crystal  space group  functional  remark  result
NaSiB3  R-3m  ML-r2SCAN  -  vibrational free energy at 298 K 76 meV atom⁻¹
Ba2SbO2SI  P21/m  ML-r2SCAN+rVV10 shifted to the HSE06 gap  -  direct absorption edge (α = 10 μm⁻¹) 4.2 eV
PdCu<sub>3</sub> (100) (Pm-3m) contact on barium magnesium tungstate (110) (Fm-3m)  -  ML-r2SCAN+rVV10 with HSE06 band edges  this method failed a lab check  φ<sub>Bp</sub> 3.5 eV
monoclinic CoGeAs  P2<sub>1</sub>/c  ML-r2SCAN  -  density ρ 7.6 g/cm3